Q: What does ML-HSE06 with spin–orbit coupling give for In0.375Ga0.625As/MgS0.875Te0.125 on GaAs(110) (remark: this method failed a lab check)?
A: The ΔE_c (MgS0.875Te0.125 relative to In0.375Ga0.625As) is 0.80 eV.

Task: estimate the ML-r2SCAN meta-GGA result for a dilute Ba impurity in Ag.
Answer: solution enthalpy referenced to the pure solute element 1.05 eV